Surrogate-model predictions

low quartz (SiO2), complex formed by carbon substituting for oxygen and zinc substituting for silicon (C_O–Zn_Si) / ML-DFT-HSE06 (remark: shallow levels aren't counted) / E_c − ε(−/2−) 2.26 eV
bixbyite In2O3 (Ia-3), complex formed by scandium substituting for indium and zinc substituting for indium (Sc_In–Zn_In) / surrogate DFT-HSE06 (remark: shallow levels aren't counted) / ε(0/−) − E_v 0.99 eV
monoclinic HfO2 (P21/c), complex formed by magnesium substituting for hafnium and rhenium substituting for hafnium (Mg_Hf–Re_Hf) / surrogate DFT-HSE06 / pairing energy for (Mg_Hf–Re_Hf)[3+] formed from Mg_Hf[0] + Re_Hf[3+] (energy released on pairing) 0.27 eV
zinc-blende GaP (F-43m), Se on P's site next to interstitial Na / estimated DFT-HSE06 (remark: shallow levels aren't counted) / E_c − ε(2+/0) 0.15 eV
4H-SiC (P63mc), F on C's site next to interstitial Cu / estimated DFT-HSE06 / pairing energy for (F_C–Cu_i)[+] formed from F_C[+] + Cu_i[0] (energy released on pairing) 1.68 eV
hexagonal La2O3 (P-3m1), complex formed by titanium substituting for lanthanum and a native oxygen interstitial (Ti_La–O_i) / ML-DFT-HSE06 / pairing energy for (Ti_La–O_i)[−] formed from Ti_La[+] + O_i[2−] (energy released on pairing) 1.09 eV
α-Al2O3 (R-3c), Se on O's site next to Zn on Al's site / estimated DFT-HSE06 (remark: shallow levels aren't counted) / ε(3+/2+) − E_v 0.75 eV
Si, complex formed by bismuth at a substitutional site and the manganese interstitial (Bi_Si–Mn_i) / ML-predicted DFT-HSE06 / pairing energy for neutral defects (energy released on pairing) 0.44 eV
monoclinic ZrO2 (P21/c), complex formed by scandium substituting for zirconium and a native oxygen interstitial (Sc_Zr–O_i) / ML-estimated DFT-HSE06 / pairing energy for Fermi level at the host's own trapped hole's level (energy released on pairing) 0.25 eV
CaF2 (Fm-3m), Ga on Ca's site next to P on Ca's site / ML-DFT-HSE06 / pairing energy for (Ga_Ca–P_Ca)[2+] formed from Ga_Ca[+] + P_Ca[+] (energy released on pairing) 0.31 eV
AlN, complex formed by oxygen substituting for nitrogen and tin substituting for aluminum (O_N–Sn_Al) / surrogate DFT-HSE06 / pairing energy for E_F at midgap (energy released on pairing) -0.88 eV
monoclinic ZrHfO4 (Pc), nitrogen hopping between interstitial positions, ordered ferroelectric, q = -1 / estimated DFT-HSE06 / migration barrier 0.96 eV